Formula	Space group	Case	Theory	Energy required to interchange two atoms on nearby lattice sites [eV]
NbIn₄Ag₁₂Mo	Pmmm	single In ↔ Ag site swap, charge: 0	ML-r2SCAN meta-GGA	0.07
Ba4Fe4O11	P31c	Fe and Ba on each other's sites, charge: 0	ML-r²SCAN+U	4.11
Ta₁₂Mn₃Sb₃Pt₂Se₁₀	I4̄m2	single Pt ↔ Mn site swap, charge: 0	ML-r2SCAN meta-GGA	1.26
orthorhombic Sc₂Mo₃O₁₂	-	single Mo ↔ Sc site swap, charge: 0	ML-r2SCAN meta-GGA	4.27
Lu₂IrIn	Fm3̄m	single Lu ↔ Ir site swap, charge: 0	ML-r2SCAN meta-GGA	3.22
HfFeNiAl	F-43m	Hf and Ni on each other's sites, charge: 0	ML-r2SCAN meta-GGA	2.35
Tb₆Cu₂SnGeSb₇Se₇	P3̄m1	single Sn ↔ Cu site swap, charge: 0	ML-r²SCAN+rVV10	1.64
HfZrNb₂Cr₂O₁₀	P3m1	single Hf ↔ Nb site swap, charge: 0	ML-r2SCAN meta-GGA	-0.35